Machine-learning estimates, not calculations

surrogate r2SCAN+rVV10 gives TiAl(001) (P4/mmm) on a RuO2(110) (P42/mnm) substrate a work of separation of 6.64 J/m².
surrogate r2SCAN+rVV10 predicts that P-3m1 Mg3Sb2(10-11) on Fm-3m Ar(100) has a work of separation of 0.14 J/m².
surrogate r2SCAN+rVV10 predicts that Zr2Se(010) (Pnnm) on a Tm(10-11) (P63/mmc) substrate has a work of separation of 2.78 J/m².
surrogate r2SCAN+rVV10 predicts that YSi(111) (Cmcm) on a Pt(111) (Fm-3m) substrate has a work of separation of 4.1 J/m².